These calculated values have been blurred a little, so none is exact

Interstitial vanadium diffusion in InP (F-43m) (zinc-blende, doubly positive, unpaired electrons: 3) was studied in approximate hybrid DFT (HSE06), where its migration barrier (in all three dimensions) equals 0.92 eV. Within approximate HSE06, a complex of substitutional B on the Si sublattice and a Ge_Si substitution in β-Si3N4 (remark: some electrons of B_Si–Ge_Si(-3) may be the host's own) is found to have a stabilization energy of the pair in B_Si(-1) + Ge_Si(-2) → B_Si–Ge_Si(-3) of -1.05 eV. Within approximate r2SCAN, the -2 state of Sn_Al with a neighbouring V_Al in Al2O3 (C2/m) (θ-phase) (remark: The r2SCAN search in the smaller supercell gave a path whose top lies 0.3 eV above this path's highest saddle in that same cell) is found to have a long-range migration barrier (along [0 1 0]) of 2.58 eV. Within approximate HSE06, Te at a site normally held by P in the first coordination shell of one Cd atom in place of a host Ga atom in zinc-blende GaP is found to have a binding energy (Fermi level at mid-gap) of 0.78 eV. Within approximate HSE06, Zr on Sc's site next to a vacancy of Sc in bixbyite Sc2O3 is found to have a binding energy when E_F lies at mid-gap of 1.22 eV. A nearest-neighbor pair of a V_Zn vacancy and lithium on the zinc site in crystalline InGaZnO4, with Ga and Zn ordered in rows was studied in approximate HSE06 (remark: the host may rearrange around Li_Zn–v_Zn(0)), where its 0/-2 charge-state transition energy above the VBM equals 1.13 eV. Fe atom at an interstitial site in charge state +3 in TiO2 (I41/amd) (anatase, unpaired electrons: 5) was studied in approximate r2SCAN, where its long-range migration barrier (in all three dimensions) equals 1.24 eV. Within approximate HSE06, C_O–V_O pair carrying total charge 0 in HfSiO4 (zircon-type) (remark: In r2SCAN a form with the empty site further from the guest, or the host further rearranged, lies up to 0.8 eV below the lowest compact form) is found to have a migration enthalpy (along [1 0 0]) of 1.96 eV.